Estimated by a model fitted to DFT

[ML-predicted r2SCAN+rVV10] film of Sb2S3 (100) (Pnma) on SnSb2Te4 (0001) (R-3m): work of separation = 0.21 J/m²
[ML-predicted r2SCAN+rVV10] film of Sc5Si3 (10-10) (P6_3/mcm) on TiB (001) (Pnma): work of separation = 3.42 J/m²
[ML-predicted r2SCAN+rVV10] film of Cu3NbSe4 (100) (P-43m) on ZnGeAs2 (100) (I-42d): work of separation = 0.7 J/m²
[ML-predicted r2SCAN+rVV10] film of BaF2 (110) (Fm-3m) on As2Se3 (010) (P2_1/c): work of separation = 0.35 J/m²
[ML-predicted r2SCAN+rVV10] film of W (110) (Im-3m) on K2S (110) (Fm-3m) (remark: this method failed a lab check: work of separation): work of separation = 1.06 J/m²
[ML-predicted r2SCAN+rVV10] film of CuAu3 (100) (Pm-3m) on Hf2Si (001) (I4/mcm): work of separation = 4.35 J/m²
[ML-predicted r2SCAN+rVV10] film of LiC (101) (Immm) on RbYS2 (10-11) (R-3m): work of separation = 0.41 J/m²
[ML-predicted r2SCAN+rVV10] Cu (111) on an Y2SiO5 (−111) substrate (remark: this method failed a lab check: a work of adhesion's change between two substrates): work of separation = 1.16 J/m²